film of NiP on Si(001), with Mg segregation
functional: ML-r²SCAN with HSE06 band edges
remark: this method failed a lab check
electron barrier: 0.45 eV